These notes report only estimates from a machine-learned model of what the named methods would give, not calculations or measurements. Some random noise has been added.

Density functional theory with surrogate r2SCAN puts the segregation energy per atom (most stable interface position minus a position inside the semiconductor) for a substitutional P atom at the plane of contact between amorphous Zr0.6Tm0.4O1.54N0.17 and Si(001) (remark: an idealized interface; a learned potential made the glass) at about -1.11 eV.
The surrogate r2SCAN number for the work of separation after relaxation of the Ni(001)/ZrO2(-111) (baddeleyite structure) interface with Cr at an areal density of 9.0 nm^-2 (remark: not checked against measurements) is about 1.9 J/m².
The predicted work of separation (relaxed, with the impurity staying on whichever surface gives the lower energy) for the Nb(110)/rock salt-type HfN(110) junction incorporating B at 0.55 monolayer coverage (remark: not checked against measurements), using surrogate r2SCAN, is 3.79 J/m².
The work of adhesion (energy per area to part the interface into relaxed surfaces, leaving the impurity where the energy is lower) that surrogate r2SCAN assigns to an interface holding 7.7 atoms of Mg per square nanometre between Mo(110) and Ni2Si(100) (Co2Si structure) (remark: not checked against measurements) is 2.41 J/m2.
Next is W at an interstitial site as a nearest neighbour of Ti on the Ge sublattice in rutile GeO2, where surrogate HSE06 puts the binding energy (cost of moving the two defects far apart, all species neutral) at 1.1 eV.
Surrogate HSE06 total binding energy (fully separated minus clustered, neutral charge states throughout) for a monovacancy with three Mg and one Al substituted in its first shell in germanium: about 3.9 eV.
Using surrogate r2SCAN, we find that the segregation energy per dopant atom for Sb at a site normally held by Si at the Pd/Si(111) interface (remark: an idealized interface) is about -1.0 eV.
The table lists the surrogate r2SCAN+rVV10 relaxed separation energy per unit area for the W(110)-on-HfO2(001) (baddeleyite structure) interface carrying a sheet density of 8.8e14 N atoms per cm² (remark: this method failed a lab check: a work of adhesion's change between two substrates) as 1.3 J/m².
For a single Te vacancy with the S-on-Te substitution as its nearest neighbour in zinc-blende CdTe, the complex binding energy (sum of the two neutral formation energies minus that of the neutral pair) at the surrogate HSE06 level of theory is 0.3 eV.
In the surrogate r2SCAN+rVV10 description of the RuAl(110)-on-ζ-Fe2N-type Mo2C(111) interface carrying O at 11.6 atoms per nm² (remark: this method has passed no lab check, and failed one on pairs that react), the relaxed separation work (lower of the values for leaving the impurity on the film or on the substrate) is 2.01 J/m².
In the surrogate r2SCAN description of an interface holding 11.3 Si atoms per square nanometre between CuAu(101) and Nb2C(01-11) (anti-CdI2 structure) (remark: not checked against measurements), the relaxed work of separation (impurity left on the energetically preferred surface) is 1.92 J/m2.
The surrogate r2SCAN result for the relaxed work of separation of Cu(111) bonded to N-ended TaN(10-12) (tungsten carbide structure) with O at 9.7 atoms per nm² in between (remark: not checked against measurements) is about 0.3 J/m2.
If you need the defect-pair binding energy for one Cr atom in an interstitial position directly beside the Hf-on-Ge substitution in SiGe (remark: all defects neutral), surrogate HSE06 gives 1.6 eV.
